At the ML-DFT (r2SCAN) level, Cu4SnGe [Cmcm] shows a plasma frequency of 6.47 eV.
According to ML-DFT (r2SCAN), SrPa4O10 [Pbam] has a plasma frequency of 0.77 eV.
According to ML-DFT (r2SCAN), ordered Ba0.25Ca0.75 [P2/m] has a plasma frequency of 1.81 eV.
At the ML-DFT (r2SCAN) level, CrFeCoGa [F-43m] shows a plasma frequency of 1.77 eV.
According to ML-DFT (r2SCAN), YTiN2 [R-3m] has a plasma frequency of 5.27 eV.
At the ML-DFT (r2SCAN) level, Sr8Mg2Ta9B22N37 [Im-3m] shows a plasma frequency of 2.51 eV.
At the ML-DFT (r2SCAN) level, HfPt2Ag [I4/mmm] shows a plasma frequency of 5.10 eV.
According to ML-DFT (r2SCAN), La6Pt2Se [P41] has a plasma frequency of 1.46 eV.
At the ML-DFT (r2SCAN) level, Sr4CaGa6Cu4Au6 [P-3m1] shows a plasma frequency of 4.72 eV.
At the ML-DFT (r2SCAN) level, MnNb2C2 [Immm] shows a plasma frequency of 3.47 eV.
At the ML-DFT (r2SCAN) level, Al4NiAg [F-43m] shows a plasma frequency of 4.89 eV.
According to ML-r²SCAN+rVV10, from the Fermi surface, Ba4AgAu [C2/c] has an average plasma frequency of 1.84 eV.